Learned estimates of DFT results for possibly hypothetical materials (not calculations):

| Compound | Space group | Method | Result |
|---|---|---|---|
| GdBiO3 | Ama2, No. 40 | ML-r²SCAN | ion-clamped dielectric constant (r²SCAN) 4.7 |
| Mg2ZnSe6 | P21/c | ML-r²SCAN | ion-clamped dielectric constant (r²SCAN) 7.4 |
| Zn4BeO5 | Pna2_1, No. 33 | ML-r²SCAN | ion-clamped dielectric constant (r²SCAN) 3.9 |
| AgVF6 | R-3 | ML-r²SCAN | ion-clamped dielectric constant (r²SCAN) 4.3 |
| Rb2HfS3 | Cmcm, No. 63 | ML-r²SCAN and r²SCAN+rVV10 | optical permittivity ε_opt 4.1 |
| BiAsSe3 | P2_1/c, No. 14 | ML-r²SCAN | ion-clamped dielectric constant (r²SCAN) 12 |
| BaRa3Sr2Te2O12 | I4/m | ML-r²SCAN+rVV10 and HSE06 | optical permittivity ε_opt 3.6 |
| LiVOF3 | Pbam, No. 55 | ML-r²SCAN+U and HSE06 | optical permittivity ε_opt 2.7 |
| CsBeH3 | P2_12_12_1, No. 19 | ML-r²SCAN | ion-clamped dielectric constant (r²SCAN) 2.7 |
| LaOF | P-6m2 | ML-r²SCAN | optical permittivity ε_opt 3.6 |
| Li2Pr2NbO6 | C2/c, No. 15 | ML-r²SCAN | optical permittivity ε_opt 4.9 |
| InSnF3 | Cm | ML-HSE | optical permittivity ε_opt 4.1 |
| Ni(AsF6)2 | P-1, No. 2 | ML-HSE | optical permittivity ε_opt 2.1 |
| LiSb3O4I2 | Amm2, No. 38 | ML-r²SCAN | ion-clamped dielectric constant (r²SCAN) 6.6 |
| Ga2PBr3 | I-42d | ML-r²SCAN | optical permittivity ε_opt 4.7 |
| NaMgIrH4 | P2_1/m, No. 11 | ML-r²SCAN | optical permittivity ε_opt 5.1 |
| GeS2 | I-42d, No. 122 | ML-r²SCAN | ion-clamped dielectric constant (r²SCAN) 5.3 |
| Fr2(H2CO3)(CO4)·H2O | Cmc21 | ML-HSE | optical permittivity ε_opt 2.3 |
| Sr2HfZrSe2S4 | P2_1/c, No. 14 | ML-r²SCANh | optical permittivity ε_opt 7.1 |
| LaTi3(BO3)4 | Imm2 | ML-r²SCAN+U and HSE06 | optical permittivity ε_opt 3.7 |
| MoO2Cl2 | P-1, No. 2 | ML-r²SCAN and r²SCAN+rVV10 | optical permittivity ε_opt 3.9 |
| W2MoO7 | P1, No. 1 | ML-HSE | optical permittivity ε_opt 9 |
| CdHgTeSe | P1 | ML-HSE | optical permittivity ε_opt 9 |
| ScInTe3 | R3m, No. 160 | ML-r²SCAN | ion-clamped dielectric constant (r²SCAN) 10 |
| AgBaAlTe3 | Cm, No. 8 | ML-r²SCAN and r²SCAN+rVV10 | optical permittivity ε_opt 7.1 |
| YCrN3 | Pna2_1, No. 33 | ML-r²SCANh | optical permittivity ε_opt 10 |
| PdIn2Se4 | P2_12_12_1, No. 19 | ML-r²SCAN | optical permittivity ε_opt 9 |
| GdMnBiTe4 | P2_1/m, No. 11 | ML-HSE | optical permittivity ε_opt 12 |
| SrMgHf7O16 | P1 | ML-PBE0 | optical permittivity ε_opt 3.9 |
| Ba2MgBiSb | I4mm | ML-r²SCAN and r²SCAN+rVV10 | optical permittivity ε_opt 10 |
| Mg2HgCd2S5 | I-4m2, No. 119 | ML-r²SCAN | ion-clamped dielectric constant (r²SCAN) 5.2 |
| ZnAl2GeN4 | Pmn2_1, No. 31 | ML-r²SCAN | ion-clamped dielectric constant (r²SCAN) 4.7 |